Source of all values: a machine-learned model estimating the named method's output, not calculations or measurements. Some random noise has been added.

With the ML-r2SCAN functional, the segregation energy (final minus initial energy as the dopant leaves the semiconductor interior for the best interface site) for Bi at a site normally held by Si at the boundary between Si(111) and a film of HfH2 (relaxed from COD 2310961) (remark: an idealized interface) works out to about -1.1 eV.
The predicted energy of segregation (dopant at the optimal interface site minus dopant in the semiconductor) for an extra Ru atom between lattice sites where Ta2Ni meets Ge(001) (remark: an idealized interface), using ML-r2SCAN, is -3.4 eV.
Note on an extra Mn atom between lattice sites at the ScNiSi/Si(111) interface (remark: an idealized interface): solute segregation energy (energy with the dopant at its preferred interface site less that with it in the semiconductor) with ML-r2SCAN is about -1.3 eV.
What does ML-r2SCAN give for the dopant segregation energy of Ni at an interstitial site placed at the amorphous Ga2O3-on-Si(001) interface (remark: an idealized interface; a learned potential made the glass)? about -0.5 eV.
With ML-r2SCAN, the dopant segregation energy (positive if the dopant prefers the semiconductor interior to every interface site) for Sn at a site normally held by Si sitting between the Y film and the Si(111) surface (remark: an idealized interface) is -1.0 eV.
